Estimates for ideal, clean interfaces

cubic Ag(100)/trigonal Co2AlSi2(0001) junction
functional: ML-estimated r2SCAN+rVV10
work of separation W_sep: 2.1 J m⁻²

cubic TbHg(111)/triclinic CaGe2O5(010) junction
functional: ML-estimated r2SCAN+rVV10
remark: this method failed a lab check: work of separation
work of separation W_sep: 2.4 J m⁻²

orthorhombic NbB(001)/hexagonal La10Si8O3(10-10) junction
functional: ML-estimated r2SCAN+rVV10
work of separation W_sep: 2.8 J m⁻²

tetragonal ZnF2(100)/tetragonal ZrSiO4(110) junction
functional: ML-estimated r2SCAN+rVV10
work of separation W_sep: 2 J m⁻²